Estimates, from a fitted model

# ML-estimated thermal conductivity [W/(m K)]; ML-estimated Debye temperature Θ_D [K]; ML-estimated linear expansion coefficient [10⁻⁶ K⁻¹]
CsZnBi [No. 129]: 1.2, 134, 25.6
Mn3Ge2Te6: 1.6, 156, 12.5
Lu3Co5O12: 6.3, 478, 8.2
Co3(PbS)2: 1.5, 228, 16.3
ReNI4: 1.2, 107, 25.4
CrSbSe4 [C2/m]: 1.6, 194, 12.1
KMgNbO4: 1.9, 401, 13.9
Sr2OsSe4 [No. 61]: 0.9, 196, 13.1
Se0.92S0.08: 1.0, 152, 31.3
K0.25Li0.75F: 4.4, 519, 32.5
Sn0.12Pb0.88Se: 1.2, 173, 19.8
Na2TiO3: 2.9, 469, 17.9
Nb0.3Rh0.7Co2: 31, 423, 11.1
Y6Te2O15: 2.5, 503, 8.5
Os3NiSi8: 17, 434, 7.9
CsAg9Te5 [R-3c]: 0.19, 137, 25.1